crystal, symmetry, theory, surface energy [J/m2]
Ir3MnP8(01-12), "R-3, no. 148", ML-r2SCAN+rVV10, 1.93